Machine-learning estimates, not calculations

Compound	Theory	Remark	Work of separation [J/m²]
GaSe(0001) (P6<sub>3</sub>/mmc) covered by CuInS<sub>2</sub>(101)	ML-estimated r2SCAN+rVV10	-	0.22
Ru(0001)/CuAl2-structured Ta<sub>2</sub>Si(101)	ML-estimated r2SCAN+rVV10	this method has passed no lab check, and failed one on pairs that react	5.14